Surrogate-model predictions

Calculations on Ni on Hf's site next to Sr on Hf's site in monoclinic HfO2 with ML-predicted HSE06 yield a binding energy of the pair in charge state -3 of 0.23 eV. With surrogate HSE06, we obtain for Cu on Zr's site next to Ge on Zr's site in m-ZrO2 (remark: shallow levels aren't counted) a position of the -1/-2 level above the VBM of 2.09 eV. With estimated HSE, we obtain for interstitial vanadium diffusion in bulk 2H-MoS2 (charge state 0) a migration barrier of 1.39 eV. With ML-estimated HSE06, we obtain for Na at an interstitial site paired with N on the Si sublattice at nearest-neighbour distance in 4H-SiC in P63mc (remark: shallow levels aren't counted) a location of ε(+2/+1) above the valence band edge of 1.18 eV. With estimated DFT-HSE06, we obtain for a complex of substitutional aluminum on the germanium site and vanadium in an interstitial position in alpha-quartz germanium oxide an E$_b$ ((Al$_\text{Ge}$-vanadium$_\text{i}$) (q = 0) from Al$_\text{Ge}$ (q = -1) + vanadium$_\text{i}$ (q = +1), energy released on pairing) of 1.22 eV. With surrogate HSE06, we obtain for the Ag_Ti-Cr_i complex in rutile TiO2 in P42/mnm an energy lowering upon pairing, Ag_Ti(+1) + Cr_i(+3) → Ag_Ti–Cr_i(+4) of 0.28 eV. With ML-predicted HSE06, we obtain for a complex of fluorine on the oxygen site and a carbon interstitial in θ-Al2O3 a fixed-charge binding energy (q = 0) of 1.4 eV. Calculations on Mg substituting for Si in the first coordination shell of the Sb_Si substitutional defect in silicon with surrogate HSE06 yield a complex binding energy for total charge 0 of 0.91 eV. Calculations on a complex of a F_i interstitial and an O_i interstitial in alpha-quartz SiO2 with surrogate HSE06 (remark: shallow levels aren't counted) yield a 0/-1 thermodynamic level below the CBM of 4.74 eV. With ML-estimated DFT-HSE06, we obtain for Mn on Ga's site next to interstitial vanadium (V, which isn't a vacancy) in wurtzite GaN in P63mc (remark: shallow levels aren't counted) a transition level ε(2+/+) measured from the VBM of 1.32 eV. Calculations on mobile interstitial Zn carrying total charge +2 in C (diamond-cubic) with ML-r2SCAN yield a rate-limiting migration barrier of 2.07 eV. With ML-HSE06, we obtain for Be on In's site next to a vacancy of O in bixbyite In2O3 in Ia-3 a complex binding energy for total charge +2 of 1.12 eV. With estimated HSE06, we obtain for one Li atom in an interstitial position adjacent to one S atom in place of a host N atom in wurtzite AlN in P63mc a binding energy (positive if they attract) (S_N(0) + Li_i(+1) + e⁻ → S_N–Li_i(0)) of 1.13 eV. Calculations on Al on Si's site next to Cd on Si's site in zinc-blende SiGe in F-43m (an ordered alloy) with ML-predicted HSE06 yield a pair binding energy (Al_Si(-1) + Cd_Si(-2) → Al_Si–Cd_Si(-3)) of -0.57 eV. With ML-HSE06 hybrid DFT, we obtain for a defect pair of an yttrium substitutional on hafnium and vanadium at an interstitial site in zircon-type HfO4Si an Eb (isolated defects minus complex) for Fermi level at the conduction band minimum of -0.69 eV.